Estimates from a network trained on simulations for real and hypothetical materials.

| Compound | Space group | System | Functional | Remark | Result |
|---|---|---|---|---|---|
| Na2ReBiRh | Immm | (010) surface | ML-RPBE | - | E_ads of OOH (RPBE) 2.80 eV |
| LaV6Sr6 | Amm2 | V and Sr on each other's sites, charge: 0 | ML-DFT-r2SCAN | - | close anti-site pair energy 2.18 eV |
| orthorhombic Li₂PdO₂ | No. 71 | (001) surface plane, from the bulk band edges | ML-DFT-HSE06 | - | valence band maximum below the vacuum level 4.71 eV |
| orthorhombic Cu₆SnGe | No. 55 | - | ML-DFT-r2SCAN | - | bulk elastic modulus 134 GPa |
| CuAl₂ (211)/Ba₃P₂O₈ (0001) | - | - | ML-r2SCAN+rVV10 with HSE06 band edges | this method failed a lab check | electron barrier height 3.30 eV |
| a-Hf₀.₇₈Y₀.₁₅Ta₀.₀₇O₁.₉₆ | - | - | ML-r2SCAN+rVV10 | a learned potential made the glass | formation energy per atom -3.72 eV atom⁻¹ |
| CrB/diamond (110) metal-semiconductor junction | - | - | ML-r2SCAN with HSE06 band edges | this method failed a lab check | electron barrier height 4.32 eV |
| orthorhombic RhCu₂Zn₃ | No. 65 | - | ML-DFT-r2SCAN | - | unscreened plasma frequency 6.05 eV |